| Formula | Symmetry | Functional | Formation energy [eV/atom] |
|---|---|---|---|
| Ac₅Lu₃Si₃Pd₅ | #74 | ML-r2SCAN meta-GGA | -0.8 |